Estimated by a model fitted to DFT

the cerium(001)/zirconium silicate (101) interface was studied in ML-estimated r²SCAN+rVV10 (remark: this method failed a lab check: a work of adhesion's change between two substrates), where its work of separation equals 1.88 J/m².
P63mc Ru7B3(11-20) on Im-3m Mo(100) was studied in ML-estimated r²SCAN+rVV10, where its work of separation equals 5.65 J/m².